ML-r2SCAN+rVV10 gives R-3m NaInSe2(10-14) on R-3c Al2O3(01-12), fit 3 (remark: this method failed a lab check) a work of separation of 0.71 J/m².